ML-r2SCAN predicts that the Si–Zn antisite pair in ZnSiO3 in C2/c (charge: 0) has an energy cost of swapping two nearby atoms of 2.26 eV.
ML-r2SCAN gives the Zn–Mg antisite pair in ordered Mg0.5Zn0.5O in P-6m2 (charge: 0) an energy cost of swapping two nearby atoms of -0.09 eV.
ML-r2SCAN predicts that Ca and Zn on each other's sites in Sr2CaZn in P4/mmm (charge: 0) has an energy cost of swapping two nearby atoms of 0.71 eV.
ML-r2SCAN gives the Co–Ir antisite pair in Co5Ir3 in C2/c (charge: 0) an energy cost of swapping two nearby atoms of -0.10 eV.
ML-r2SCAN predicts that the In–B antisite pair in Ag2InBS4 in I-4 (charge: 0) has an energy cost of swapping two nearby atoms of 0.96 eV.
ML-r2SCAN predicts that the In–Ca antisite pair in CaIn2C2 in P-3m1 (charge: 0) has an energy cost of swapping two nearby atoms of 2.68 eV.
ML-r²SCAN+rVV10 gives the Ni–Sn antisite pair in Ni3SnS in Pm-3m (charge: 0) an energy cost of swapping two nearby atoms of 2.84 eV.
ML-r²SCAN+rVV10 gives the Bi–Sn antisite pair in In4SnBi in Pmma (charge: 0) an energy cost of swapping two nearby atoms of -0.06 eV.
ML-r2SCAN predicts that the In–Fe antisite pair in SrFeSeIn3 in Pmma (charge: 0) has an energy cost of swapping two nearby atoms of 1.42 eV.
ML-r2SCAN predicts that the Ca–Y antisite pair in CaY2O4 in Pnma (charge: 0) has an energy cost of swapping two nearby atoms of 0.79 eV.
ML-r2SCAN gives the Ca–Zr antisite pair in CaScZr2N4 in Imma (charge: 0) an energy cost of swapping two nearby atoms of -0.02 eV.
ML-r²SCAN+U gives La and Ni on each other's sites in La3MgNi2O8 in R-3m (charge: 0) an energy cost of swapping two nearby atoms of 3.25 eV.
ML-r²SCAN+rVV10 gives the Au–Sn antisite pair in Ba2CaSn2Rh2Au in C222 (charge: 0) an energy cost of swapping two nearby atoms of 0.68 eV.
ML-r²SCAN+U predicts that the Be–Mo antisite pair in BeMo2O4 in Pnma (charge: 0) has an energy cost of swapping two nearby atoms of 2.68 eV.
ML-r2SCAN predicts that the Al–Pb antisite pair in Al12Pb in I4/mmm (charge: 0) has an energy cost of swapping two nearby atoms of 0.50 eV.
ML-r2SCAN predicts that the Bi–Ge antisite pair in sillenite-type Bi12GeO20 (charge: 0) has an energy cost of swapping two nearby atoms of 1.74 eV.